These calculated values have been blurred a little, so none is exact

Within approximate HSE06, C on Si's site next to Sb on Si's site in zinc-blende SiGe [F-43m] (an ordered alloy) (remark: C_Si–Sb_Si(+1) can rearrange into a lower defect; C_Si(0) can rearrange into a lower defect) is found to have a binding energy (C_Si⁰ + Sb_Si¹⁺ -> (C_Si-Sb_Si)¹⁺, energy released on pairing) of -0.01 eV.
Within approximate HSE06, C_Ge–N_Ge in Ge is found to have a binding energy (C_Ge⁰ + N_Ge¹⁻ + 2 e⁻ -> (C_Ge-N_Ge)³⁻, energy released on pairing) of 1.4 eV.